Task: estimate the ML-r²SCAN+rVV10 result for Zr0.52Hf0.4Al0.08O1.96 glass (remark: a learned potential made the glass).
Answer: volumetric mass density 6.99 g cm⁻³